## Sn2Fe3 [#47], (100) surface
ML-r²SCAN results
workfunction: 4.44 eV

## Ag18Zn3Sc9Zr2 [#20], (100) surface
ML-r²SCAN results
workfunction: 3.92 eV

## MgTiSi [#25], (001) surface
ML-r²SCAN results
workfunction: 3.61 eV

## Fe2Pd3 [P1], (131) surface
ML-r²SCAN results
workfunction: 4.70 eV

## CuPt6W [#123], (221) surface
ML-r²SCAN results
workfunction: 5.23 eV

## Hg4Mg6Ba [#187], (0001) surface
ML-r²SCAN results
workfunction: 3.06 eV

## Nb6O [#70], (010) surface
ML-r²SCAN results
workfunction: 4.06 eV

## LaPbGe [Cmcm], (112) surface
ML-r²SCAN results
workfunction: 3.44 eV

## Ga2Ta3N [#213], (210) surface
ML-r²SCAN results
workfunction: 4.05 eV

## PdWNb6 [#200], (111) surface
ML-r²SCAN results
workfunction: 3.73 eV

## Gd4MgIr [F-43m], (100) surface
ML-r²SCAN results
workfunction: 3.06 eV

## CdSc3 [#221], (111) surface
ML-r2SCAN+rVV10 results
workfunction: 3.81 eV